Machine-learning estimates for possibly hypothetical materials (not calculations)

Q: What does ML-r²SCAN+rVV10 with HSE06 band edges give for C2/m Nb2Se(001) on P-4m2 Ga2AsP(100) [zincblende (110)] (remark: this method failed a lab check)?
A: The electron barrier is 1.10 eV.

Task: estimate the ML-r²SCAN+rVV10 with HSE06 band edges result for a P6₃/mmc Lu(0001) contact on Pn-3m SiC₂N₄(100) (remark: this method failed a lab check).
Answer: electron barrier 2.19 eV

Task: estimate the ML-r²SCAN+rVV10 with HSE06 band edges result for a P6₃/mcm Sc₅Ge₃(10-10) contact on Pnma SrY₂O₄(001) (remark: this method failed a lab check).
Answer: electron barrier 0.77 eV

Task: estimate the ML-r²SCAN+rVV10 with HSE06 band edges result for a P4/mmm MnPt(001) contact on Pnma SrSnO₃(001) (remark: this method failed a lab check).
Answer: electron barrier 0.11 eV

Q: What does ML-r²SCAN+rVV10 with HSE06 band edges give for a Fd-3m LiGa(110) contact on P6₃mc BeO(10-10), coincidence cell 3 (remark: this method failed a lab check)?
A: The electron barrier is 4.69 eV.

Task: estimate the ML-r²SCAN+rVV10 with HSE06 band edges result for a P6₃/mmc Pt₂Si₃(10-10) contact on Fm-3m BaO(100), coincidence cell 2 (remark: this method failed a lab check).
Answer: electron barrier 0.87 eV

Q: What does ML-r²SCAN+rVV10 with HSE06 band edges give for a P4/mbm Mo₃B₂(100) contact on Fm-3m SnF₃(100) (remark: this method failed a lab check)?
A: The electron barrier is 1.17 eV.

Task: estimate the ML-r²SCAN+rVV10 with HSE06 band edges result for a Pm-3m VIr₃(111) contact on Pca2₁ ZrO₂(100) (remark: this method failed a lab check).
Answer: electron barrier 1.85 eV

Task: estimate the ML-r²SCAN+rVV10 with HSE06 band edges result for an I4/mmm In(110) contact on F-43m LiZnN(110) (remark: this method failed a lab check).
Answer: electron barrier 0.46 eV

Task: estimate the ML-r²SCAN+rVV10 with HSE06 band edges result for a P6₃/mmc Ru(10-10) contact on Cmc2₁ Bi₂GeO₅(100) (remark: this method failed a lab check).
Answer: electron barrier 1.04 eV

Task: estimate the ML-r²SCAN+rVV10 with HSE06 band edges result for Fm-3m Al(110) on I41/a CaWO4(001) (remark: this method failed a lab check).
Answer: electron barrier 0.53 eV

Q: What does ML-r²SCAN+rVV10 with HSE06 band edges give for a P6₃/mcm Ti₅Si₃(10-10) contact on Cm ScAl₃N₄(010) [wurtzite (11-20)] (remark: this method failed a lab check)?
A: The electron barrier is 1.88 eV.